Within ML-r2SCAN+rVV10 with HSE06 band edges, the rhombohedral Ca2AsI(10-14)/cubic SrS(100) heterojunction is found to have a valence band offset Ev(Ca2AsI) − Ev(SrS) of 1.63 eV.
Within ML-r2SCAN+rVV10 with HSE06 band edges, the tetragonal Pb2ZrTiO6(110) [perovskite (100)]/fluorite-type RaF2(110) heterojunction is found to have a valence band offset Ev(Pb2ZrTiO6) − Ev(RaF2) of 3.47 eV.
Within ML-r2SCAN+rVV10 with HSE06 band edges, the orthorhombic Sr2PdO3(001)/tetragonal CuInS2(110) heterojunction is found to have a valence band offset Ev(Sr2PdO3) − Ev(CuInS2) of -0.42 eV.
the tetragonal BaAl2Te4(100)/cubic K2SiF6(110) heterojunction was studied in ML-r2SCAN+rVV10 with HSE06 band edges, where its valence band offset Ev(BaAl2Te4) − Ev(K2SiF6) equals 5.29 eV.
the cubic NaCl(100)/tetragonal In2S3(001) heterojunction was studied in ML-r2SCAN+rVV10 with HSE06 band edges, where its valence band offset Ev(NaCl) − Ev(In2S3) equals -1.83 eV.
Within ML-r2SCAN+rVV10 with HSE06 band edges, P21/c Ba3As14(010) on Pnma NdScO3(100) (remark: 4f levels left out) is found to have a valence band offset Ev(Ba3As14) − Ev(NdScO3) of 2.28 eV.
Fd-3m ZnAl2S4(110) on Fm-3m SnTe(110) was studied in ML-r2SCAN+rVV10 with HSE06 band edges, where its valence band offset Ev(ZnAl2S4) − Ev(SnTe) equals -2.54 eV.
the rhombohedral RbNdSe2(0001)/cubic C(100) heterojunction, lattice match 2 was studied in ML-r2SCAN+rVV10 with HSE06 band edges (remark: 4f levels left out), where its valence band offset Ev(RbNdSe2) − Ev(C) equals 1.86 eV.
the t-HfO2(100)/tetragonal CuGaS2(110) heterojunction was studied in ML-r2SCAN+rVV10 with HSE06 band edges, where its valence band offset Ev(HfO2) − Ev(CuGaS2) equals -3.07 eV.
Within ML-r2SCAN+rVV10 with HSE06 band edges, the orthorhombic GdAlO3(001)/anti-K2NiF4-type Ca4P2O(001) heterojunction (remark: 4f levels left out) is found to have a valence band offset Ev(GdAlO3) − Ev(Ca4P2O) of -3.30 eV.
Within ML-r2SCAN+rVV10 with HSE06 band edges, C2/m As2Te3(001) on I4/mmm Cs2HgO2(001), fit 2 is found to have a valence band offset Ev(As2Te3) − Ev(Cs2HgO2) of 0.08 eV.
Within ML-r2SCAN+rVV10 with HSE06 band edges, the orthorhombic ZnGeN2(010)/cubic CaS(100) heterojunction, lattice match 2 is found to have a valence band offset Ev(ZnGeN2) − Ev(CaS) of -0.11 eV.